ML estimates for known or invented materials:

With ML-r2SCAN+rVV10 with HSE06 band edges, we obtain for a lanthanum substitutional on barium (La_Ba) in Ba2TiS4 (Pnma) (remark: further charges may be stable) a (+/0) thermodynamic transition level above the valence band edge of 2.51 eV. Calculations on a holmium substitutional on strontium (Ho_Sr) in HgSr3O4 (Cmmm) with ML-hybrid DFT (HSE06) (remark: further charges may be stable; 4f levels left out) yield a (+/0) thermodynamic transition level above the valence band edge of 2.44 eV. With ML-r2SCAN with HSE06 band edges, we obtain for a tungsten substitutional on niobium (W_Nb) in niobium(V) oxide (C2/c) (remark: further charges may be stable) a (+/0) thermodynamic transition level above the valence band edge of 3.56 eV. Calculations on interstitial nitrogen (N_i) in Sr2Si5N8 (R-3m) with ML-r2SCAN with HSE06 band edges (remark: further charges may be stable) yield a (+/0) thermodynamic transition level above the valence band edge of 0.87 eV. Calculations on Mn on Cu's site in SrCuSeF (P4/nmm) with ML-r2SCAN with HSE06 band edges (remark: further charges may be stable) yield a (+/0) thermodynamic transition level above the valence band edge of 2.05 eV. Calculations on As on N's site in Ba2ZnN2 (I4/mmm) with ML-r2SCAN with HSE06 band edges (remark: further charges may be stable) yield a (+/0) thermodynamic transition level above the valence band edge of 0.32 eV. Calculations on a fluorine substitutional on selenium (F_Se) in gallium selenide (P63/mmc) with ML-r2SCAN+rVV10 with HSE06 band edges (remark: further charges may be stable) yield a (+/0) thermodynamic transition level above the valence band edge of 0.73 eV. With ML-r2SCAN with HSE06 band edges, we obtain for S on Cl's site in Zn4Cr2P4Cl12O (P21) (remark: further charges may be stable) a (+/0) thermodynamic transition level above the valence band edge of 0.39 eV. Calculations on interstitial oxygen (O_i) in MgSc2O4 (Cmcm) with ML-r2SCAN with HSE06 band edges (remark: further charges may be stable) yield a (+/0) thermodynamic transition level above the valence band edge of 0.85 eV. With ML-DD-RSH-CAM, we obtain for a nitrogen substitutional on sulfur (N_S) in AgCuCdSiS4 (I-4) (remark: further charges may be stable) a (+/0) thermodynamic transition level above the valence band edge of 0.70 eV. With ML-hybrid DFT (HSE06), we obtain for a lanthanum substitutional on copper (La_Cu) in Cu2HgGeTe2S2 (C2) (remark: further charges may be stable) a (+/0) thermodynamic transition level above the valence band edge of 0.63 eV. With ML-r2SCAN with HSE06 band edges, we obtain for a neodymium substitutional on zinc (Nd_Zn) in zinc cyanamide (R-3m) (remark: further charges may be stable; 4f levels left out) a (+/0) thermodynamic transition level above the valence band edge of 2.99 eV.